According to ML-DFT (r2SCAN), a neutral Ta vacancy in TiTa3C [P4/nmm] (Ta-rich) has a formation energy E_f of 3.3 eV.
At the ML-DFT (r2SCAN) level, the (211) surface of Ag6Hg3Mo3Ru6Se28 [P4mm] shows a γ_surf of 0.5 J m⁻².